Na2ScInSi4O12 [C2] / ML-r²SCAN / static dielectric constant 8.3
Hg3S3Se4Zn4 [I-4m2] / ML-r²SCAN / electronic permittivity by r2SCAN 7.77
tetragonal V8N (110) on antiferroelectric PbZrO3 (001) / ML-r²SCAN+rVV10 with HSE06 band edges (remark: this method failed a lab check) / electron barrier 0.41 eV
AlSr [Cmcm] / ML-r²SCAN / phonon-limited resistivity at 300 K 42.5 μΩ cm
Rh4ScSn2 [R-3m] / ML-r²SCAN / plasma frequency 3.56 eV
AuPb3 on AlN (0001) / ML-r²SCAN / interface energy 1.90 J/m²
amorphous Ge33S41Se26 / ML-r²SCAN+D3 (remark: a learned potential made the glass) / formation energy -0.23 eV/atom
face-centered cubic Ag (100)/cubic AlP (100) stack / ML-r²SCAN+rVV10 (remark: this method failed a lab check) / work of separation 1.54 J/m²
monoclinic AlNbO4 (001) grown on hexagonal MoTe2 (0001) / ML-r²SCAN+rVV10 with HSE06 band edges / valence offset (film less substrate) -3.23 eV
C26H20O4 [P-1], (-211) surface, from the bulk band edges / ML-HSE / ionization energy 5.92 eV
C12H8IN3 [P-1] / ML-r²SCAN / mean electron effective mass 6.0 m_e
orthorhombic Nb3B4 (001)/rhombohedral ZnSnF6 (01-12) stack / ML-r²SCAN+rVV10 (remark: this method failed a lab check) / work of separation 2.49 J/m²
NdSi4Sr [I-4m2] / ML-r²SCAN / formation energy -0.54 eV/atom
Ag3SeTaTe3 [Cmc2_1] / ML-r²SCAN+rVV10 (remark: without LO-TO splitting) / highest zone-center phonon frequency 243 cm-1
BaH4O6Se6U3 [P2] / ML-r²SCAN / bulk modulus 34.8 GPa
Ca2Al2CdRh4Se12 [Fdd2] / ML-r²SCAN+rVV10 / bulk modulus 70 GPa